ML estimates for real and hypothetical materials (not simulated directly):

Calculations on the CdSe0.1875S0.8125–Mg0.9375Cd0.0625S heterointerface, pseudomorphic on InP(001) with ML-HSE06+SOC (remark: this method failed a lab check) yield a conduction band offset Ec(Cd0.0625Mg0.9375S) − Ec(CdS0.8125Se0.1875) of 1.34 eV.

With ML-r²SCAN+rVV10, we obtain for amorphous Zr48P24Al15As13 oxide (remark: a learned potential made the glass) a ΔEf of -3.04 eV/atom.

Calculations on CsMo(SO4)2 (P-3) with ML-r²SCAN+rVV10 yield an incompressibility of 29.0 GPa.

Calculations on the Ti3C2Cl2/single-layer MoSSe (Se side down) junction with ML-r²SCAN+rVV10 yield a Wad (unrelaxed) of 0.29 J m-2.

Calculations on Hg2ZrF8 (I222) with ML-hybrid DFT (HSE06) yield an ion-clamped dielectric constant of 2.73.

Calculations on CoGa on diamond(001) with ML-r²SCAN with HSE06 band edges (remark: this method failed a lab check) yield a Schottky barrier Φn of 4.37 eV.

With ML-DFT (r2SCAN), we obtain for amorphous Au69B27Si4 (remark: a learned potential made the glass) a ρ of 13.60 g/cm³.

Calculations on the Ga0.1875Al0.8125N–In0.3125Al0.1875Ga0.5N heterointerface, pseudomorphic on Al0.1875Ga0.8125N(10−10) with ML-HSE06+SOC (remark: this method failed a lab check) yield a valence band offset Ev(Al0.8125Ga0.1875N) − Ev(In0.3125Al0.1875Ga0.5N) of -0.71 eV.

Calculations on the CaP(10-10) [P-62m]/CdAs2(100) [I4122] heterojunction with ML-r²SCAN+rVV10 with HSE06 band edges yield a valence band offset Ev(CaP) − Ev(CdAs2) of 0.39 eV.

Calculations on the Tb/AlGaN2(10-10) interface with ML-DFT (r2SCAN) yield an interfacial energy per unit area (γ_int) of -2.12 J m-2.

With ML-DFT (r2SCAN), we obtain for Hf3Ni2RhAl3 (P-62m) an E_f of -0.72 eV/atom.

Calculations on AcTaO4 (P2/c) with ML-hybrid DFT (HSE06) (remark: without LO-TO splitting) yield a highest-frequency Γ mode without LO–TO splitting of 815 cm⁻¹.